Estimates from a network trained on simulations for real and hypothetical materials (not simulated directly).

Cu2Rh3O8 in C2/m by ML-HSE06 -> estimated bandgap energy 0.00 eV
Cs2PtF4 in P4/mmm, at 300 kelvin by ML-r2SCAN+rVV10 -> phonon thermal conductivity of the isotopically pure crystal 1.04 W m-1 K-1
orthorhombic NdScO3(101) on trigonal SrMg2Sb2(0001) by ML-r2SCAN+rVV10 (remark: this method failed a lab check) -> ideal work of separation (W_sep) 1.48 J/m²
Pm5Si3 in I4/mcm, neutral Pm vacancy, Pm-rich by ML-r²SCAN -> E_form 1.69 eV
Pb2UF8 in I4/mmm by ML-r2SCAN+U -> estimated bandgap energy 1.98 eV
(HfO2)0.581(La2O3)0.117(ZrO2)0.201(TiO2)0.101 glass by ML-r2SCAN+rVV10 (remark: a learned potential made the glass) -> formation energy relative to the pure elements -3.72 eV per atom
Cd3Te2Cl2 in C2/m by ML-r2SCAN+rVV10 -> heat of formation -0.83 eV per atom
Mn2Si8Mo8Ir3 in C2/m by ML-r²SCAN -> heat of formation -0.43 eV per atom